{"compound": "monoclinic Rb₂TeBr₆", "space_group": "P2₁/c", "method": "ML-r²SCAN+rVV10", "bulk modulus [GPa]": 13.5}
{"compound": "monoclinic Cs₂CdSnSe₄", "space_group": "C2/c", "method": "ML-r²SCAN+rVV10", "bulk modulus [GPa]": 21.3}